At the ML-r2SCAN+rVV10 level, amorphous Si54Ca20Mg16B10 oxynitride with 31% N (remark: a learned potential made the glass) shows a mass density of 2.74 g/cm3.
According to ML-DFT (r2SCAN), amorphous Si-Al-O-N (cation ratio Si:Al = 92:8, N/(N+O) = 0.1) (remark: a learned potential made the glass) has a zero-frequency dielectric constant of 4.38.
According to ML-DFT (r2SCAN), a NbSn₂/ZnS(110) Schottky contact has an interfacial energy γ of 0.86 J m-2.
According to ML-DFT (r2SCAN), Ir₃Ni₃Ga₈Sc₈Zr₂ (space group Pmmm, No. 47) has a plasma frequency of 2.50 eV.
At the ML-r2SCAN with HSE06 band edges level, antisite Zn on the B sublattice in AgZn₂O₄B (space group P1, No. 1) (at the allowed chemical potentials that minimize its formation energy) (remark: further charges may be stable) shows a defect formation energy at mid-gap of 1.93 eV.
At the ML-r2SCAN+rVV10 level, RuAl(110) on Nb2O5(110) (B-type pentoxide structure) (remark: this method failed a lab check) shows a separation work of 1.33 J m-2.
At the ML-DFT (r2SCAN) level, a neutral missing Rh atom in CoRhZr (space group Imma, No. 74) (Rh-rich regime) shows an energy of formation of 2.57 eV.
At the ML-DFT (r2SCAN) level, Sn₂NbBa₃O₉ (space group C2, No. 5) shows a predicted bandgap energy of 0.00 eV.
At the ML-r2SCAN+rVV10 level, P6₃/mmc InSe(0001) grown on F4̄3m HfPdSn(110) (remark: this method failed a lab check) shows an ideal work of separation (W_sep) of 1.11 J m-2.
At the ML-DFT (r2SCAN) level, Sn₃Zn₃Sc₂Lu₂Li₁₀S₂₀ (space group Pmn2₁, No. 31) shows an effective hole mass of 1.33 m0.
At the ML-hybrid DFT (HSE06) level, a vanadium atom occupying a Rh lattice site in Rh₂Mg₂O₅ (space group Pbam, No. 55) (remark: further charges may be stable) shows a donor level (+/0) above Ev of 1.14 eV.
According to ML-r2SCAN+rVV10, amorphous Sn59In16Si14Ge11 oxide (remark: a learned potential made the glass) has a Young's modulus E of 107 GPa.